Estimates, from a fitted model

Columns: ML-estimated modulus of compression [GPa]; ML-estimated Debye temperature [K]
Ga4C 88, 360
TbCdS 71, 250
YIr3 207, 200
Sc$_{0.8}$Zr$_{0.5}$F$_{3.2}$ 69, 390
TlZnP$_3$F$_{18}$ 16.9, 230
TlVTe2 34.6, 150
Sb$_2$N 47.5, 240
Tl3Nd(CrO4)2 81, 270
ScP$_{0.4}$As$_{0.6}$ 91, 430
YbDy$_2$Ge$_4$Ni 88, 280
Sr$_3$Y$_2$B$_4$O$_{12}$ 102, 470
Zr$_5$FeP$_3$ 149, 420
Eu3SnTeS3 46.3, 220
CaPm$_2$GeO$_6$ 152, 480
Ga4Bi2S9 32.8, 240
CrPtP 165, 300